Estimates, from a fitted model

For each compound: ML-estimated longitudinal speed of sound [m/s]; ML-estimated Debye temperature [K]
RbSeCl₄O₂, 2435 143
Se₂AgCo, 3849 207
Ca₃AlP₃ (space group Cmce, no. 64), 6384 403
P0.1Zn0.9, 4306 288